Estimated by a model fitted to DFT

Fm-3m TiN(100)/R-3 In6WO12(0001) interface; ML-estimated r2SCAN+rVV10 (remark: this method failed a lab check: work of separation); separation work 1.68 J m-2
P63/mmc Nb2GaC(0001)/Pmmn Cu3Al(100) interface; ML-estimated r2SCAN+rVV10; separation work 4.18 J m-2
Fm-3m Au(111) on P-3m1 MgBe2N2(10-11); ML-estimated r2SCAN+rVV10 (remark: this method failed a lab check: work of separation); separation work 0.86 J m-2
P-3m1 MgCl2(0001)/R-3 YI3(0001) interface; ML-estimated r2SCAN+rVV10; separation work 0.16 J m-2
Fm-3m TaC(100)/Fd-3m Y2Ti2O7(100) interface; ML-estimated r2SCAN+rVV10 (remark: this method failed a lab check: work of separation); separation work 1.29 J m-2
I-42m Cu2CdSnTe4(101) on C2/m MgV2O6(001); ML-estimated r2SCAN+rVV10; separation work 0.25 J m-2
Fm-3m Cu(100)/R-3 BaSnF6(10-10) interface; ML-estimated r2SCAN+rVV10 (remark: this method failed a lab check: work of separation); separation work 0.38 J m-2
Ce(001) on CoSi2(110) (fluorite structure); ML-estimated r2SCAN+rVV10 (remark: this method has passed no lab check, and failed one on pairs that react); ideal work of separation (W_sep) 3.78 J m-2
Fm-3m TiN(100)/Fd-3m MgIn2S4(100) interface; ML-estimated r2SCAN+rVV10 (remark: this method failed a lab check: work of separation); separation work 0.84 J m-2
Fm-3m Rh2P(100) on P6/mmm LaZn5(0001); ML-estimated r2SCAN+rVV10; separation work 4.09 J m-2
P21/m NbSe3(001)/Fm-3m Li2Se(110) interface; ML-estimated r2SCAN+rVV10 (remark: this method failed a lab check: work of separation); separation work 0.37 J m-2
S-ended Ti2SC(0001)/Cu(111) interface; ML-estimated r2SCAN+rVV10 (remark: this method has passed no lab check, and failed one on pairs that react); ideal work of separation (W_sep) 1.82 J m-2
Cmcm TaB(111)/Pm-3m HoTl(111) interface; ML-estimated r2SCAN+rVV10; separation work 2.93 J m-2
Pm-3m LaZn(111)/I4/mcm Hf2Ge(112) interface; ML-estimated r2SCAN+rVV10; separation work 2.93 J m-2
P63/mcm Sc5Si3(0001) on Fm-3m CaS(100); ML-estimated r2SCAN+rVV10 (remark: this method failed a lab check: work of separation); separation work 1.05 J m-2
P-3m1 Ni2In3(0001) on R-3m RbTmO2(10-14); ML-estimated r2SCAN+rVV10 (remark: this method failed a lab check: work of separation); separation work 0.84 J m-2
HfGeO4(001)/TiAl(101) interface; ML-estimated r2SCAN+rVV10 (remark: this method failed a lab check: a work of adhesion's change between two substrates); ideal work of separation (W_sep) 2.82 J m-2
C2/m TaTe2(20-1) on R-3m Ba3P2O8(0001); ML-estimated r2SCAN+rVV10 (remark: this method failed a lab check: work of separation); separation work 0.32 J m-2
Pnma SrHfO3(010)/I4/mmm K2MgH4(001) interface; ML-estimated r2SCAN+rVV10; separation work 1.55 J m-2
P63/mmc Sm(0001) on F-43m BP(110); ML-estimated r2SCAN+rVV10 (remark: this method failed a lab check: work of separation); separation work 2.87 J m-2
Fm-3m SrTe(100)/Fm-3m Xe(110) interface; ML-estimated r2SCAN+rVV10; separation work 0.12 J m-2
R-3c Ga2O3(01-12) on R-3c Al2O3(01-12); ML-estimated r2SCAN+rVV10; separation work 3.98 J m-2
P-6m2 ZrTe(10-11)/Pbcn W2C(111) interface; ML-estimated r2SCAN+rVV10; separation work 3.28 J m-2
Cmcm BaPd(010)/Fddd TiSi2(111) interface; ML-estimated r2SCAN+rVV10; separation work 1.45 J m-2